# Learned estimates of DFT results for real and hypothetical materials (not simulated directly)

ML-r²SCAN+rVV10 with HSE06 band edges run on Au(100) [Fm-3m] deposited on CaCN2(01-12) [R-3m] (remark: this method failed a lab check) finished: electron Schottky barrier = 3.30 eV
ML-r²SCAN+rVV10 with HSE06 band edges run on Mg(0001) [P63/mmc] deposited on CaO(100) [Fm-3m] (remark: this method failed a lab check) finished: electron Schottky barrier = 1.70 eV
ML-r²SCAN+rVV10 with HSE06 band edges run on Mo3Ga(110) [Pm-3n] deposited on BaO(100) [Fm-3m], lattice match 2 (remark: this method failed a lab check) finished: electron Schottky barrier = 0.19 eV
ML-r²SCAN+rVV10 with HSE06 band edges run on In(110) [I4/mmm] deposited on Ba3MgNb2O9(0001) [P-3m1] (remark: this method failed a lab check) finished: electron Schottky barrier = 0.85 eV